| crystal | space group | functional | remark | estimated absorption onset energy minus bandgap [eV] |
|---|---|---|---|---|
| O14H8N2 | P2_1/c | ML-r²SCAN+rVV10 shifted to the HSE06 gap | - | 0.06 |
| IrLiClF4 | C2/m | ML-r²SCAN shifted to the HSE06 gap | - | 0.05 |
| BaBi(SeO3)2Br | Cmc21 | ML-r²SCAN shifted to the HSE06 gap | - | 0.10 |
| Ga2MgN2 | R-3m | ML-r²SCAN shifted to the HSE06 gap | - | 0.10 |
| CaSe2O6F2 | P2_1/c | ML-r²SCAN+rVV10 shifted to the HSE06 gap | - | 0.45 |
| NpH3SiDyO5 | P-1 | ML-r²SCAN+rVV10 shifted to the HSE06 gap | 4f levels left out | 0.15 |
| ZnScCrO4 | Imma | ML-r²SCAN+U shifted to the HSE06 gap | - | 0.36 |
| TeS3 | Pnma | ML-r²SCAN shifted to the HSE06 gap | - | 0.21 |